formula & space group & functional & reflectance (450 nm) [%] \\
\hline
Ni9Pt & I4/mmm & ML-DFT-r2SCAN & 67.6 \\
BaSrZrAl & F4̄3m, #216 & ML-DFT-r2SCAN & 53.6 \\
Sn₃HfAl₄ & P4/mmm, #123 & ML-DFT-r2SCAN & 71.0 \\
VNb₄Cr & P4/mmm, #123 & ML-DFT-r2SCAN & 57.3 \\